{"compound": "non-crystalline Bi0.72Pb0.28O1.36", "method": "ML-r2SCAN+rVV10", "remark": "a learned potential made the glass", "Young's modulus [GPa]": 32}
{"compound": "lanthanum cobaltite (LaCoO3)", "space_group": "No. 62", "system": "(112) surface", "method": "ML-DFT-r2SCAN", "ionization potential [eV]": 5.4}